β-PbF2(110) on top of monoclinic HfSe3(001) by ML-r2SCAN+rVV10 with HSE06 band edges -> VBO (PbF2 − HfSe3) -1.37 eV
BeAu deposited on ZnSe(001) by ML-r2SCAN with HSE06 band edges (remark: this method failed a lab check) -> electron injection barrier 1.04 eV
B3 Ru7 [#186], B and Ru on each other's sites, charge: 0 by ML-r²SCAN -> formation energy of a close antisite pair 4.22 eV
monolayer ZrSe3 on TaSe2 by ML-r2SCAN+rVV10 with HSE06 band edges (remark: this method failed a lab check) -> electron injection barrier 0.90 eV
As1 K4 P3 Sn4 [#186] by ML-r2SCAN+rVV10 -> isotopically pure average lattice thermal conductivity at 300 K (r2SCAN, BTE) 2.22 W/m-K
Al7 P5 Se3 [#156] by ML-r2SCAN+rVV10 (remark: without LO-TO splitting) -> highest optical phonon frequency at Γ 490 cm⁻¹
Al1 H2 O10 P3 [#14], N substituting for O by ML-r2SCAN with HSE06 band edges (remark: further charges may be stable) -> trap level Et − Ev (0/−) 2.89 eV
a-Se-As-Ge-S (27 at.% As, 21 at.% Ge and 16 at.% S, balance Se) by ML-r²SCAN (remark: a learned potential made the glass) -> static dielectric constant 10.0